{"compound": "monolayer ZrSe2 on ZrC(100)", "method": "ML-r2SCAN+rVV10", "unrelaxed work of adhesion [J m⁻²]": 0.80}
{"compound": "SnO monolayer supported on Ir(110)", "method": "ML-r2SCAN+rVV10", "unrelaxed work of adhesion [J m⁻²]": 2.95}
{"compound": "WSe2 monolayer supported on VTe2", "method": "ML-r2SCAN+rVV10", "unrelaxed work of adhesion [J m⁻²]": 0.29}
{"compound": "α-In2Se3 monolayer (octahedral In down) supported on Ca2N", "method": "ML-r2SCAN+rVV10", "unrelaxed work of adhesion [J m⁻²]": 2.81}